These calculated values have been blurred a little, so none is exact.

Here the band offset CBM(CaAl4O7) − CBM(InGaP2) for grossite CaAl4O7(100) on a tetragonal InGaP2(001) [zincblende (100)] substrate is given by approximate r2SCAN+rVV10 with HSE06 band edges as about 0.76 eV.
The approximate r2SCAN+rVV10 with HSE06 band edges value of the band offset CBM(SnO2) − CBM(InGaP2) for P42/mnm SnO2(100) on P-4m2 InGaP2(100) [zincblende (110)] is -2.0 eV.
Checked the approximate r2SCAN+rVV10 with HSE06 band edges band offset CBM(SiB3) − CBM(FeGa3) for β-SiB3(100) on a tetragonal FeGa3(001) substrate and got -0.10 eV.
For orthorhombic RuSb2(010) on a cubic InAs(110) substrate, the band offset CBM(RuSb2) − CBM(InAs) at the approximate r2SCAN+rVV10 with HSE06 band edges level of theory is about 0.58 eV.
For a system consisting of Fm-3m Mg2Sn(111) on P4/nmm LaCuOS(101), the approximate r2SCAN+rVV10 with HSE06 band edges band offset CBM(Mg2Sn) − CBM(LaCuOS) is about -0.5 eV.
Within approximate r2SCAN+rVV10 with HSE06 band edges, the band offset CBM(CaZn2As2) − CBM(MoS2) for P-3m1 CaZn2As2(0001) on P63/mmc MoS2(0001) comes to 0.6 eV.
What does approximate r2SCAN+rVV10 with HSE06 band edges give for the band offset CBM(La4Ti3O12) − CBM(Ga2O3) of rhombohedral La4Ti3O12(01-12) on a monoclinic Ga2O3(100) substrate? 1.32 eV.
The band offset CBM(AgGaS2) − CBM(CaSnO3) that approximate r2SCAN+rVV10 with HSE06 band edges assigns to I-42d AgGaS2(101) on Pnma CaSnO3(010) is -0.22 eV.
For orthorhombic LaAsTe(001) on a rhombohedral MgTiO3(0001) substrate, the band offset CBM(LaAsTe) − CBM(MgTiO3) at the approximate r2SCAN+rVV10 with HSE06 band edges level of theory is about 0.0 eV.
Q: What is the approximate r2SCAN+rVV10 with HSE06 band edges band offset CBM(LaYO3) − CBM(NiO) for orthorhombic LaYO3(100) on a rock-salt NiO(100) substrate? A: about 0.66 eV.
This section concerns PbFCl-type BaHCl(101) on a tetragonal Ga2AsP(100) [zincblende (110)] substrate, whose band offset CBM(BaHCl) − CBM(Ga2AsP) in approximate r2SCAN+rVV10 with HSE06 band edges is -0.02 eV.
For the band offset CBM(ZrO2) − CBM(InAs) of ferroelectric orthorhombic ZrO2(110) on a cubic InAs(110) substrate, approximate r2SCAN+rVV10 with HSE06 band edges yields 1.74 eV.
For I-42d CuGaSe2(110) on Pnma GdGaO3(001) (remark: 4f levels left out), the band offset CBM(CuGaSe2) − CBM(GdGaO3) at the approximate r2SCAN+rVV10 with HSE06 band edges level of theory is about -1.72 eV.
For reference, the approximate r2SCAN+rVV10 with HSE06 band edges band offset CBM(SiC2N4) − CBM(CdAs2O6) for cubic SiC2N4(100) on a trigonal CdAs2O6(10-12) substrate is about 3.48 eV.
For rhombohedral CuRhO2(01-12) on a sodalite-type Ca4Al6O13(100) substrate, we find the approximate r2SCAN+rVV10 with HSE06 band edges band offset CBM(CuRhO2) − CBM(Ca4Al6O13) to be about -1.1 eV.
For P21/c La2SiO5(010) on Cmc21 BaZnF4(010), we find the approximate r2SCAN+rVV10 with HSE06 band edges band offset CBM(La2SiO5) − CBM(BaZnF4) to be 1.19 eV.
Property: band offset CBM(HfO2) − CBM(KDyS2); system: Fm-3m HfO2(111) on R-3m KDyS2(0001) (remark: 4f levels left out); approximate r2SCAN+rVV10 with HSE06 band edges value: -2.73 eV.
